About these data: all values are estimated by a machine-learned model of the named method and are neither calculated nor measured. Some random noise has been added.

If ML-predicted HSE06 is used for the nearest-neighbour configuration of a single Ag interstitial and the Zn-on-Si substitution in SiGe, ordered as zinc blende (the real alloy is random), the resulting binding energy (cost of moving the two defects far apart, all species neutral) is 2.1 eV.
The pairing energy (isolated neutral defects minus neutral pair, positive if bound) that ML-predicted HSE06 assigns to Se on the Ge sublattice and Ca occupying one Si site in adjacent positions in the SiGe, ordered as zinc blende (the real alloy is random) lattice is about 2.98 eV.
Next is Zr occupying one Ge site and one Zr atom in an interstitial position on neighbouring sites in SiGe (F-43m), where ML-predicted HSE06 puts the neutral binding energy (referenced to the two isolated neutral defects, positive if pairing is favoured) at about 1.50 eV.
For a pair of adjacent defects in TiO2 (I41/amd) comprising the Fe interstitial and a single N atom replacing O, we find the ML-predicted HSE06 pair stabilization energy (energy saved by combining two neutral defects into a neutral complex) to be about 2.6 eV.
Going by ML-predicted r2SCAN, the interface segregation energy for Ti at an interstitial site sitting between the ZrSi (FeB type) film and the Ge(111) surface (remark: an idealized interface) should be about -2.8 eV.
For reference, the ML-predicted r2SCAN+rVV10 relaxed separation energy per unit area for an interface holding 1.38 ML of Mn between Sb(0001) and Si-ended W5Si3(110) (W5Si3 structure) (remark: this method has passed no lab check, and failed one on pairs that react) is 2.56 J/m².
Method: ML-predicted HSE06; property: neutral binding energy (referenced to the two isolated neutral defects, positive if pairing is favoured); structure: interstitial Ti adjacent to the Ag-on-Ti substitution in TiO2 (P42/mnm); value: about 5.7 eV.
Property: relaxed work of separation (cost per unit area of detaching the film, with the impurity on the more favourable face); system: Ag(111)/baddeleyite-type ZrO2(-111) with 6.0 O atoms per square nanometre between film and substrate (remark: not checked against measurements); ML-predicted r2SCAN value: 0.91 J/m2.
The ML-predicted HSE06 functional places the pair dissociation energy (energy needed to split the neutral pair into isolated neutral defects) for a complex of an extra Li atom between lattice sites and a single C interstitial at nearest-neighbour separation in ZrO2 at 2.3 eV.
